Sr2RhAg (Amm2) / ML-DFT-r2SCAN / interband contribution to ε<sub>2</sub> at 1.25 eV: 22.1
Y<sub>3</sub>MgAg<sub>4</sub> (No. 123) / ML-DFT-r2SCAN / interband contribution to ε<sub>2</sub> at 1.25 eV: 12.8
La2Pd8Ga (C2/m) / ML-DFT-r2SCAN / interband contribution to ε<sub>2</sub> at 1.25 eV: 27.7
NiRh<sub>4</sub>Zn<sub>5</sub> (No. 5) / ML-DFT-r2SCAN / interband contribution to ε<sub>2</sub> at 1.25 eV: 19.2
Nb<sub>2</sub>PdO<sub>5</sub> (No. 12) / ML-DFT-r2SCAN / interband contribution to ε<sub>2</sub> at 1.25 eV: 3.68
Ag<sub>2</sub>ZnGa (No. 25) / ML-DFT-r2SCAN / interband contribution to ε<sub>2</sub> at 1.25 eV: 31.1
Ba2Pd5Ga5 (Pmmm) / ML-DFT-r2SCAN / interband contribution to ε<sub>2</sub> at 1.25 eV: 20.8
Ca<sub>3</sub>PdSn<sub>5</sub> (No. 189) / ML-DFT-r2SCAN / interband contribution to ε<sub>2</sub> at 1.25 eV: 24.6
RuAs<sub>3</sub>O<sub>7</sub> (No. 63) / ML-DFT-r2SCAN / interband contribution to ε<sub>2</sub> at 1.25 eV: 4.04
Ca<sub>3</sub>Cu<sub>2</sub>Bi<sub>7</sub> (No. 65) / ML-DFT-r2SCAN / interband contribution to ε<sub>2</sub> at 1.25 eV: 28.0
PbGeSe<sub>2</sub> (No. 123) / ML-r2SCAN+rVV10 / interband contribution to ε<sub>2</sub> at 1.25 eV: 13.7
Ca<sub>4</sub>AlGe<sub>3</sub> (No. 25) / ML-DFT-r2SCAN / interband contribution to ε<sub>2</sub> at 1.25 eV: 9.7